Estimated by a model fitted to DFT

formula & space group & case & theory & remark & result \\
\hline
monoclinic HfO2 & - & Cu–W defect pair (Cu_i–W_Hf) & ML-estimated DFT-HSE06 & shallow levels aren't counted & (-/2-) level's depth below the conduction band minimum 0.67 eV \\
Ge & - & Li–Be defect pair (Li_i–Be_i) & estimated DFT-HSE06 & - & binding energy (Fermi energy at the valence band edge, positive if bound) -0.26 eV \\
3C-SiC & F-43m & B on C's site next to Cl on C's site & ML-predicted DFT-HSE06 & shallow levels aren't counted & (+/0) level relative to the valence band maximum 2.07 eV \\
molybdenite (MoS2) & P63/mmc & Mn–vacancy defect pair (Mn_i–v_Mo) & estimated DFT-HSE06 & - & binding energy ((v_Mo–Mn_i)^{0} from v_Mo^{2-} + Mn_i^{2+}, positive if bound) 3.13 eV \\
monoclinic ZrO2 & P21/c & Mn on Zr's site next to interstitial H & ML-DFT-HSE06 & shallow levels aren't counted & (-/3-) level relative to the valence band maximum 4.56 eV \\
AlAs & - & Al–Cd defect pair (Al_i–Cd_Al) & surrogate DFT-HSE06 & shallow levels aren't counted & (2+/0) level's depth below the conduction band minimum 0.78 eV \\
argutite (GeO2) & - & S–F defect pair (S_O–F_O) & surrogate DFT-HSE06 & shallow levels aren't counted & (3+/+) level relative to the valence band maximum 0.52 eV \\
β-Ga2O3 & C2/m & Na–B defect pair (Na_i–B_Ga) & ML-predicted DFT-HSE06 & - & binding energy (neutral pair from neutral constituents, positive if bound) 0.47 eV \\